ML-r2SCAN with spin–orbit coupling gives CsIF6 (R-3m) a spin-splitting parameter α of the conduction band of 0.0000 eV Å.
ML-r2SCAN with spin–orbit coupling predicts that BaSF (C2/m) has a spin-splitting parameter α of the conduction band of 0.0000 eV Å.
ML-r2SCAN with spin–orbit coupling predicts that Cd2As2O7 (P-1) has a spin-splitting parameter α of the conduction band of 0.0000 eV Å.
ML-r2SCAN with spin–orbit coupling predicts that orthorhombic Ba2MnSe3 (No. 63) has a spin-splitting parameter α of the conduction band of 0.0000 eV Å.